{"formula": "Sr2MgTaO6", "sg": "Fm-3m", "xc": "ML-DFT-r2SCAN", "ΔH_f [eV atom⁻¹]": -3.05}
{"formula": "(001) ScZr2Pd9 surface", "sg": "No. 123", "xc": "ML-DFT-r2SCAN", "electron work function [eV]": 4.28}
{"formula": "Os(0001) deposited on shcherbinaite-type V2O5(001)", "xc": "ML-r2SCAN+rVV10 with HSE06 band edges", "Schottky barrier to the conduction band [eV]": 0.47}
{"formula": "Mg16Sn16BiP31", "sg": "C2", "xc": "ML-DFT-r2SCAN", "ΔH_f [eV atom⁻¹]": -0.38}